ML estimates for materials that may not exist:

[ML-r2SCAN+rVV10 on a learned potential's paths] YCuSe2 in P2/m, interstitial Se diffusion, path: the easiest: migration barrier = 0.5 eV
[ML-HSE06 on a learned potential's paths] Na2ZnSiTe4 in P2_1/m, interstitial Na diffusion, ion charge: 1, path: the easiest: migration barrier = 0.2 eV
[ML-HSE06 on a learned potential's paths] Sr2Be3Si4PdO15 in C2/m, Vac_O migration, ion charge: -2, path: the easiest: migration barrier = 1.1 eV
[ML-HSE06 on a learned potential's paths] Na3TaTeSe3 in R3m, Na migration by the interstitial mechanism, charge: 1, path: the easiest: migration barrier = 0.2 eV
[ML-r2SCAN on a learned potential's paths] Mo2B in I4/mcm, Mo migration by the vacancy mechanism, path: the easiest: migration barrier = 2.1 eV
[ML-r2SCAN on a learned potential's paths] CaNbN2 in I4_1/amd, Vac_N migration, path: the easiest: migration barrier = 2.2 eV
[ML-HSE06 on a learned potential's paths] Zn4CeTi3O12 in I4mm, Vac_O migration, ion charge: -2, path: the easiest: migration barrier = 0.6 eV
[ML-r2SCAN on a learned potential's paths] RuOs2Te6 in Pbca, Ru migration by the vacancy mechanism, path: the easiest: migration barrier = 3.5 eV
[ML-r2SCAN on a learned potential's paths] magnesium silicon nitride in Pna2_1, Vac_Mg migration, ion charge: 2, path: the easiest: migration barrier = 0.6 eV
[ML-r2SCAN on a learned potential's paths] Pt3IrS8 in Immm, S migration by the vacancy mechanism, path: the easiest: migration barrier = 2.0 eV
[ML-r2SCAN on a learned potential's paths] YRhPt in Pnma, Vac_Y migration, path: the easiest: migration barrier = 1.6 eV
[ML-r2SCAN on a learned potential's paths] CaAg2Ga2 in P4/nmm, Ca migration by the vacancy mechanism, path: the easiest: migration barrier = 1.7 eV